| Compound | Space group | System | Method | Remark | Result |
|---|---|---|---|---|---|
| amorphous Sr53Si35Hf12 oxide | - | - | ML-r²SCAN with HSE06's shift | a learned potential made the glass; this method failed a lab check | predicted Tauc gap 5.7 eV |
| KCrFO6 | #149 | - | ML-r²SCAN | - | electron effective mass m* 15 m_e |
| Ba3Mo2O9 | R-3c | Mo vacancy | ML-HSE | further charges may be stable | (0/−1) level relative to the valence band maximum 2.2 eV |
| Mg0.9375Hg0.0625Se/GaSb heterojunction on a (001) InP substrate | - | - | ML-HSE06 with spin–orbit coupling | this method failed a lab check | ΔEv (first layer relative to the second layer) -2.4 eV |
| IrLu/a-HfO2 interface | - | - | ML-r²SCAN | a learned potential made the glass | work of adhesion Wad for rigid separation 3.5 J/m^2 |
| P4/nmm ZrS(001) on F-43m AlAs(110) | - | - | ML-r²SCAN+rVV10 with HSE06 band edges | this method failed a lab check | electron injection barrier 0.8 eV |
| RhFe | Pnma | - | ML-PBEsol with spin–orbit coupling | - | room-temperature resistivity 28 uOhm cm |
| Zn on amorphous HfO2 with 4.5 O/nm² between them | - | - | ML-r²SCAN | a learned potential made the glass | work of adhesion Wad for rigid separation 2.8 J/m^2 |